AgMg3Ca2Ge4 (P-4m2, no. 115), point defect v(Ge)⁰, Ge-rich by ML-DFT (r2SCAN) -> formation energy 0.47 eV
BaH4S3 (Pmc2_1, no. 26) by ML-hybrid DFT (HSE06) -> estimated VBM–CBM gap 4.85 eV
Nb6ZnFe2As6Ru3 (P-1, no. 2) by ML-hybrid DFT (HSE06) -> estimated VBM–CBM gap 0.00 eV
YAgO2 (R-3m), interstitial O by ML-r2SCAN with HSE06 band edges (remark: further charges may be stable) -> acceptor level (0/-1) above E_v 1.78 eV